Learned estimates of DFT results for known or invented materials

Within ML-r²SCAN+rVV10 with HSE06 band edges, Ir(001) on SrMoO4(001) (scheelite structure) is found to have an n-type SBH of 1.40 eV.

Within ML-DFT (r2SCAN), amorphous lanthanum silicon germanium barium oxide (Si/(La+Si+Ge+Ba) = 0.24, Ge/(La+Si+Ge+Ba) = 0.13, Ba/(La+Si+Ge+Ba) = 0.11) (remark: a learned potential made the glass) is found to have an εs of 16.3.

R-3m BaTiF6(11-20) on F-43m ZnSe(110) was studied in ML-r²SCAN+rVV10 with HSE06 band edges, where its ΔEv (BaTiF6 relative to ZnSe) equals -5.19 eV.

Within ML-r²SCAN+rVV10, amorphous Ta43Nb33La24 oxide (remark: a learned potential made the glass) is found to have a Young's modulus of elasticity of 78 GPa.

Within ML-HSE06, on the structure from r²SCAN+rVV10, Na2Be2Cd6Pb3S20 (P-4b2) is found to have an electronic contribution to the dielectric constant of 5.80.

Within ML-r²SCAN+rVV10, amorphous Ti90Ca10 oxynitride with 44% N (remark: a learned potential made the glass) is found to have a dens. of 4.04 g/cm^3.

Within ML-r²SCAN+rVV10, Hf2Sn3Pt3 (Cmmm) is found to have a formation energy of -0.76 eV atom⁻¹.

Within ML-DFT (r2SCAN), a (1 0 1)-oriented surface of Mg6AuGa (I4/mmm) is found to have a surface formation energy of 0.81 J/m^2.

A (0 1 0)-oriented surface of BaSb2In2 (Pnma) was studied in ML-DFT (r2SCAN), where its work function φ equals 3.62 eV.

Al(111) on LaAlO3(10−10) (rhombohedral perovskite structure) was studied in ML-r²SCAN+rVV10 with HSE06 band edges, where its n-type SBH equals 1.26 eV.

K5Ba2Sn3F15 (P-1) was studied in ML-DFT (r2SCAN), where its electronic dielectric permittivity εel (r2SCAN meta-GGA) equals 2.47.

Within an ML model of a dielectric-dependent hybrid + spin-orbit coupling, the K0.5Ag0.5Nb0.75Sb0.25O3/sodium tantalate interface, (001) orientation, at the in-plane lattice constant of K0.5Ag0.5Nb0.75Sb0.25O3 (remark: this method failed a lab check) is found to have a ΔEv (K0.5Ag0.5Nb0.75Sb0.25O3 relative to NaTaO3) of 0.27 eV.